Surrogate-model predictions

cubic FeRh(100) grown on tetragonal Mo2B(001)
functional: ML-r²SCAN+rVV10
work of separation: 4.54 J/m²

hexagonal PtSn(10-11) grown on SnSe(100) [Pnma]
functional: ML-r²SCAN+rVV10
remark: this method failed a lab check: work of separation
work of separation: 1.21 J/m²

tetragonal Zr5Te4(110) grown on orthorhombic OsP2(001)
functional: ML-r²SCAN+rVV10
remark: this method failed a lab check: work of separation
work of separation: 1.71 J/m²

Cmcm TiSi2(010) on Ia-3 Lu2O3(100)
functional: ML-r²SCAN+rVV10
remark: this method failed a lab check: work of separation
work of separation: 1.42 J/m²